A fitted model's guesses for known or invented materials (not calculations).

With ML-r²SCAN+rVV10 with HSE06 band edges, we obtain for Nb on W's site in WMoS4 (P-6m2) (remark: further charges may be stable) a transition level above valence band (0/-1) of 0.1 eV.
Calculations on the (10-10) ThIrSb surface (P-62m, No. 189) with ML-r2SCAN yield an adsorption energy of S by r2SCAN of -2.7 eV.